Machine-learning estimates, not calculations

monoclinic ZrO₂, W–Mg complex (WZr–MgZr) by ML-hybrid DFT (HSE06) → complex binding energy for Mg_{Zr}²⁻ + W_{Zr}⁰ → (Mg_{Zr}-W_{Zr})²⁻ (positive = bound) 0.13 eV
zinc-blende ZnTe, N–Mn complex (NTe–MnZn) by ML-hybrid DFT (HSE06) → complex binding energy for Mn_{Zn}⁺ + N_{Te}⁻ → (Mn_{Zn}-N_{Te})⁰ (positive = bound) 0.74 eV
zincite (ZnO), Nb–C complex (NbZn–CO) by surrogate hybrid DFT (HSE06) → complex binding energy for C_{O}⁻ + Nb_{Zn}⁺ → (C_{O}-Nb_{Zn})⁰ (positive = bound) 1.61 eV
zinc-blende GaAs, Sr–Cl complex (SrGa–ClAs) by ML-estimated hybrid DFT (HSE06) → complex binding energy for neutral defects (positive = bound) 2.06 eV